Calculated results with some random noise added

Q: What does approximate HSE06 give for the B_Ge substitutional defect paired with a vacancy left by a missing Si atom at nearest-neighbour distance in zinc-blende SiGe (an ordered alloy) (remark: at or just beyond a band edge in HSE06)?
A: The -2/-3 transition level relative to the CBM (downward) is -0.27 eV.

Q: What does approximate HSE06 give for the C_N-Ti_Si complex in beta-Si3N4?
A: The ε(0/-1) measured down from the conduction band edge is 4.09 eV.

Task: estimate the approximate HSE06 result for Ca on Hf's site next to Nb on Hf's site in baddeleyite-type HfO2.
Answer: transition level below conduction band (-2/-3) 0.97 eV

Task: estimate the approximate HSE06 result for the P_Te-V_Cd complex in zinc-blende CdTe (F-43m) (remark: P_Te–v_Cd(+3) can rearrange into a lower defect; the host may rearrange around P_Te–v_Cd(+1); P_Te–v_Cd can rearrange into a lower defect).
Answer: +3/+1 thermodynamic level below the CBM 0.78 eV

Task: estimate the approximate HSE06 result for Mg on Si's site next to interstitial O in 4H-SiC.
Answer: energy of the -1/-2 transition below the conduction band bottom 0.82 eV

Q: What does approximate HSE06 give for the Al_Si-Mg_Si pair in alpha-quartz SiO2 (remark: the host may rearrange around Al_Si–Mg_Si(0))?
A: The transition level below conduction band (0/-1) is 5.71 eV.

Q: What does approximate HSE06 give for Mg substituting for Al in rhombohedral LaAlO3?
A: The ε(+2/+1) measured down from the conduction band edge is 5.43 eV.

Q: What does approximate HSE06 give for iron on the gallium site next to nitrogen in place of one oxygen atom in β-Ga2O3 (C2/m)?
A: The 0/-1 thermodynamic level below the CBM is 1.99 eV.

Task: estimate the approximate HSE06 result for the V_Zr-H_i complex in Hf0.5Zr0.5O2 in hafnia's polar orthorhombic form, with Hf and Zr in alternate (001) planes.
Answer: energy of the -1/-3 transition below the conduction band bottom 4.06 eV